palladium (110)/NaHoS₂ (101̄1) Schottky contact by ML-r²SCAN+rVV10 with HSE06 band edges (remark: this method failed a lab check; 4f levels left out) → hole Schottky barrier 1.99 eV
P63/mmc Ti2AlC(0001) on Amm2 BaTiO3(100) by ML-r²SCAN+rVV10 with HSE06 band edges (remark: this method failed a lab check) → hole Schottky barrier 3.29 eV
ruthenium dioxide (100)/aluminum phosphate (0001) Schottky contact by ML-r²SCAN+rVV10 with HSE06 band edges (remark: this method failed a lab check) → hole Schottky barrier 3.04 eV
Pd₅B₂ (100)/La₂TiO₅ (010) Schottky contact by ML-r²SCAN+rVV10 with HSE06 band edges (remark: this method failed a lab check) → hole Schottky barrier 3.28 eV
niobium (110)/Ga₂AsP (100) [zincblende (110)] Schottky contact by ML-r²SCAN+rVV10 with HSE06 band edges (remark: this method failed a lab check) → hole Schottky barrier 0.96 eV
nickel ditelluride (0001)/Mg₂PN₃ (100) Schottky contact by ML-r²SCAN+rVV10 with HSE06 band edges (remark: this method failed a lab check) → hole Schottky barrier 0.88 eV
sodium (110)/potassium chloride (100) Schottky contact by ML-r²SCAN+rVV10 with HSE06 band edges (remark: this method failed a lab check) → hole Schottky barrier 5.48 eV
Ti₂AlC (0001)/bismuth oxyfluoride (001) Schottky contact by ML-r²SCAN+rVV10 with HSE06 band edges (remark: this method failed a lab check) → hole Schottky barrier 3.24 eV
zirconium digermanide (001)/cubic carbon (100) Schottky contact, lattice match 2 by ML-r²SCAN+rVV10 with HSE06 band edges (remark: this method failed a lab check) → hole Schottky barrier 1.05 eV
P4/mmm TiAl(101) on Cmc21 Si2N2O(010) by ML-r²SCAN+rVV10 with HSE06 band edges (remark: this method failed a lab check) → hole Schottky barrier 3.13 eV
P4/mmm CoPt(100) on Fm-3m PbS(100) by ML-r²SCAN+rVV10 with HSE06 band edges (remark: this method failed a lab check) → hole Schottky barrier 0.46 eV
Cmcm TiSi2(010) on P-3m1 CaZn2As2(0001) by ML-r²SCAN+rVV10 with HSE06 band edges (remark: this method failed a lab check) → hole Schottky barrier 0.44 eV
Pm-3m PdCu3(110) on I41/a BaWO4(001) by ML-r²SCAN+rVV10 with HSE06 band edges (remark: this method failed a lab check) → hole Schottky barrier 4.51 eV
Fm-3m Pd(100) on Fm-3m MnS(100) by ML-r²SCAN+rVV10 with HSE06 band edges (remark: this method failed a lab check) → hole Schottky barrier 1.34 eV
Fm-3m LaBi(100) on Fm-3m SrTe(100), fit 2 by ML-r²SCAN+rVV10 with HSE06 band edges (remark: this method failed a lab check) → hole Schottky barrier 1.24 eV
aluminum diboride (101̄2)/titanium dioxide (101) (I4₁/amd) Schottky contact by ML-r²SCAN+rVV10 with HSE06 band edges (remark: this method failed a lab check) → hole Schottky barrier 3.47 eV
nickel germanide (001)/HfGeTe₄ (010) Schottky contact by ML-r²SCAN+rVV10 with HSE06 band edges (remark: this method failed a lab check) → hole Schottky barrier 0.28 eV
copper diselenide (010)/thulium oxide (110) Schottky contact by ML-r²SCAN+rVV10 with HSE06 band edges (remark: this method failed a lab check; 4f levels left out) → hole Schottky barrier 2.05 eV
P6/mmm HgB2(10-10) on Immm K2PtS2(011) by ML-r²SCAN+rVV10 with HSE06 band edges (remark: this method failed a lab check) → hole Schottky barrier 1.09 eV
Pm-3n V3Sn(111) on Pm-3m BaZrO3(100) by ML-r²SCAN+rVV10 with HSE06 band edges (remark: this method failed a lab check) → hole Schottky barrier 3.83 eV
Cu₃Sn (001)/magnesium oxide (100) Schottky contact by ML-r²SCAN+rVV10 with HSE06 band edges (remark: this method failed a lab check) → hole Schottky barrier 2.93 eV
Nb₃S₄ (101̄0)/Ba₂Bi₂O₅ (100) Schottky contact by ML-r²SCAN+rVV10 with HSE06 band edges (remark: this method failed a lab check) → hole Schottky barrier 2.30 eV
MgPd (100)/monoclinic alumina (100) Schottky contact by ML-r²SCAN+rVV10 with HSE06 band edges (remark: this method failed a lab check) → hole Schottky barrier 4.78 eV
I41md TaAs(001) on P3121 Se(10-10) by ML-r²SCAN+rVV10 with HSE06 band edges (remark: this method failed a lab check) → hole Schottky barrier 0.36 eV
nickel disilicide (110)/gadolinium aluminate (100) Schottky contact, lattice match 2 by ML-r²SCAN+rVV10 with HSE06 band edges (remark: this method failed a lab check; 4f levels left out) → hole Schottky barrier 4.37 eV
P6/mmm YGa2(10-11) on Pmc21 InGaN2(100) [wurtzite (11-20)] by ML-r²SCAN+rVV10 with HSE06 band edges (remark: this method failed a lab check) → hole Schottky barrier 1.64 eV
Cu₃Au (100)/barium zirconate (110) Schottky contact, lattice match 2 by ML-r²SCAN+rVV10 with HSE06 band edges (remark: this method failed a lab check) → hole Schottky barrier 3.67 eV
YPd₃ (110)/tetragonal hafnium oxide (001) Schottky contact by ML-r²SCAN+rVV10 with HSE06 band edges (remark: this method failed a lab check) → hole Schottky barrier 4.49 eV
strontium (0001)/AlGaN₂ (100) [wurtzite (11-20)] Schottky contact, lattice match 3 by ML-r²SCAN+rVV10 with HSE06 band edges (remark: this method failed a lab check) → hole Schottky barrier 2.39 eV
yttrium dodecaboride (110)/SrCuAs (112̄0) Schottky contact by ML-r²SCAN+rVV10 with HSE06 band edges (remark: this method failed a lab check) → hole Schottky barrier 0.01 eV
I4/mmm WSi2(001) on Fm-3m RbF(100) by ML-r²SCAN+rVV10 with HSE06 band edges (remark: this method failed a lab check) → hole Schottky barrier 5.04 eV
Pt₂Te₃ (0001)/hexagonal molybdenum ditelluride (0001) Schottky contact by ML-r²SCAN+rVV10 with HSE06 band edges (remark: this method failed a lab check) → hole Schottky barrier 0.61 eV